Estimates, from a fitted model

Columns: ML-estimated band gap [electronvolts]; ML-estimated thermal conductivity κ [W/m·K]
SrGdAsO is 1.7, 2.69
Cu0.01K0.99Cl is 7.6, 5.2
Eu0.005Y0.796Sc0.0796Fe0.1194AsO4 (#141) is 3.9, 6.5
MnCoSe2 (#166) is 1.0, 2.30
Mg0.12GeZn1.88O4 is 4.7, 6.4
Mg2Sn0.24Si0.76 is 0.62, 4.16
TlVS3 is 0.9, 0.73
MgTl2SiSe4 is 1.8, 0.51
Na0.8Li0.2AlO2 is 6.3, 3.83
Cu1.824B0.096O0.99N0.09 (Pn-3m) is 2.2, 2.00
CsScSn2Se6 is 1.6, 0.67
Cu2NiI4 is 1.6, 1.13
CdS0.975Te0.025 is 2.3, 7.8
KLu7Se11 (#64) is 1.8, 1.65
Rb0.75Cs0.25RhO2 is 1.6, 3.22
Sr0.001Ba0.999ICl is 5.9, 0.83
SnH6CI3N2.88F0.12 (P63/m) is 2.2, 1.18
Cu2.57Ti0.43O4 is 1.2, 3.72
YBWO6 is 4.0, 4.13
PbSe0.9996I0.0004 (Fm-3m) is 0.23, 1.81
Cu1.8O0.2HgSiTe4 is 0.77, 1.02
Lu0.5Y1.5O3 is 5.5, 8.4
Te4I6S (C2/m) is 1.2, 0.57
Ga0.4Sb1.6Te0.15 is 0.53, 1.27
BeO0.9Te0.1 is 5.2, 20.8
Sr2CaP2 is 2.0, 2.45
K2NdAg3Te4 is 1.4, 0.55
NaCd0.52Sn1.48O4 (#62) is 3.4, 3.90
Tb0.95Sc0.05NbO4 is 4.7, 2.62
MnGa2PbS5 is 2.4, 1.21
RbHoZnS3 is 3.3, 1.51
KScSe2 is 2.4, 2.75